Estimates, from a fitted model

For each compound: ML-estimated Debye characteristic temperature [kelvins]; ML-estimated formation enthalpy [eV/atom]
hafnium indium telluride (HfInTe₃) 152 -0.70
Fe₇Sn intermetallic 363 0.00
EuCd₁.₆₁Tl₀.₃₉ intermetallic 165 -0.41
Ca2O4Te 338 -2.53
GeVS 446 -0.68
Sr₂CuMo₀.₇W₀.₃O₆ 373 -2.45
Sr₂Si₃Pt 322 -0.72
Ia-3 Ga0.95P0.05 266 -0.06
zirconium palladium silicide (ZrPdSi) 440 -1.04
Hf₀.₉₅Zr₀.₀₅N₀.₉₇O₀.₀₁ 438 -1.94
lanthanum neodymium oxide (La₁.₃Nd₀.₇O₃) 352 -3.74
HfIrSn intermetallic 247 -0.83
AlCRu₂ 473 -0.32
RbRh2 191 0.18
Te₀.₄S₀.₆ 170 -0.01
nickel titanium germanide (Ni₂TiGe) 306 -0.57
CeHf 158 -0.08
TbSiPd₂ 262 -1.00
PrBO3 465 -3.40
La3Co4Sb0.4Sn12.6 259 -0.43
Cu12Ge4S13 296 -0.37
Sc0.95Ce0.05AgCu4 307 -0.20
Sb₂Rh₂.₈Nb₀.₇S₂ 287 -0.61
iron europium germanide (Fe₂EuGe₂) 292 -0.43
CsTm2In4Ni10 261 -0.35
LiPt2Ge 217 -0.63
C6H11GeO 241 -0.17
AlNi₂Mo intermetallic 325 -0.29
Cu0.009Li0.291TaS2 256 -1.28
I4/mmm KV2Si2 383 -0.29
BaLaPO 253 -2.42
LuFe2B2C 435 -0.46